These calculated values have been blurred a little, so none is exact

approximate HSE06 gives the Sn-on-Si substitution directly beside Pt substituting for Si in diamond cubic Si (Fd-3m) a binding energy of the complex formed via Pt_Si(+2) + Sn_Si(0) → Pt_Si–Sn_Si(+2) of 0.22 eV.

approximate HSE06 predicts that a single C atom replacing O as a nearest neighbour of C at a site normally held by O in HfO2 (Pca21) (remark: a level of C_O–C_O may be missing) has a binding energy associated with C_O(-1) + C_O(0) → C_O–C_O(-1) of 3.58 eV.

approximate HSE06 predicts that C on N's site next to Hf on Si's site in beta-Si3N4 has a binding energy (positive if they attract) (between neutral defects) of -0.98 eV.

approximate HSE06 gives B on C's site next to Be on Si's site in 4H-SiC (remark: B_C–Be_Si can rearrange into a lower defect) a ε(-1/-2) above the valence band maximum of 1.71 eV.

approximate HSE06 gives substitutional C on the O site in the first coordination shell of Ca at a site normally held by Al in corundum (Al2O3) (remark: C_O–Ca_Al(+5) may not be converged; C_O(+6) may not be converged) a stabilization energy of the pair in C_O(+6) + Ca_Al(-1) → C_O–Ca_Al(+5) of 5.49 eV.

approximate HSE06 predicts that a single N atom replacing Se with a vacant Se site as its nearest neighbour in 2H-WSe2 (P63/mmc) has a binding energy (positive if they attract) (N_Se(-1) + v_Se(0) → N_Se–v_Se(-1)) of 0.23 eV.

approximate HSE06 predicts that a complex of a chlorine atom occupying an oxygen site and fluorine on the oxygen site in baddeleyite (ZrO2) has a binding energy (attraction positive) for Cl_O(-1) + F_O(0) + e⁻ → Cl_O–F_O(-2) of 0.46 eV.

approximate HSE06 gives the Sc_Ga-Ga_i pair in wurtzite GaN (P63mc) (remark: the host may rearrange around Sc_Ga–Ga_i(-1)) a binding energy (positive if they attract) (Sc_Ga(0) + Ga_i(+1) + 2 e⁻ → Sc_Ga–Ga_i(-1)) of 0.74 eV.

approximate r2SCAN predicts that migration of interstitial Ga in GeO2 (P42/mnm) (rutile, charge +3) has an activation energy for migration (along [0 0 1]) of 0.49 eV.

approximate HSE06 gives a single In atom replacing Sn next to a single O vacancy in litharge-type SnO a thermodynamic charge transition level (+1/-1) from the valence band of 0.92 eV.

approximate r2SCAN predicts that Cu in interstitial configuration in charge state +1 in CaF2 (Fm-3m) (fluorite-type) has a migration barrier (in all three dimensions) of 1.64 eV.

approximate HSE06 gives the C_O-V_O complex in α-quartz SiO2 (remark: C_O–v_O(-2) has rearranged away from the named sites) a charge-conserving binding energy for C_O(-2) + v_O(0) → C_O–v_O(-2) of 1.1 eV.

approximate HSE06 predicts that Ga on Ge's site next to P on Ge's site in diamond-cubic Ge has a binding energy (positive if they attract) (Ga_Ge(-1) + P_Ge(+1) → Ga_Ge–P_Ge(0)) of 0.61 eV.

approximate HSE06 predicts that B migration by the interstitial mechanism in InGaAs2 (P-4m2) (ordered zinc-blende, charge +1) has a migration enthalpy (within the (0 0 1) plane) of 1.28 eV.

approximate HSE06 gives C at a site normally held by O paired with interstitial H at nearest-neighbour distance in HfZrO4 (Pc) (an ordered alloy) a binding energy, neutral complex from neutral partners of 3.58 eV.

approximate HSE06 predicts that interstitial H diffusion in SnO2 (P42/mnm) (rutile, charge +1) has an activation energy for migration (along [0 0 1]) of 1.28 eV.

approximate HSE06 gives a nearest-neighbor pair of substitutional nitrogen on the oxygen sublattice and a N_O substitution in rhombohedral LaAlO3 (R-3c) a location of ε(+4/+3) above the valence band edge of 0.92 eV.

approximate HSE06 predicts that the nearest-neighbour configuration of one Li atom in place of a host Be atom and Li substituting for Be in wurtzite BeO (P63mc) has a 0/-1 charge-state transition energy above the VBM of 0.5 eV.

approximate HSE06 predicts that Mg on the In site paired with substitutional Mg on the In sublattice in bixbyite In2O3 (Ia-3) has a binding energy (positive if they attract) (Fermi level at mid-gap) of 0.58 eV.

approximate HSE06 gives a nearest-neighbor pair of an extra, interstitial Li atom and a Cu atom occupying a Zn site in zincite (ZnO) a binding energy with pair and constituents neutral of 0.47 eV.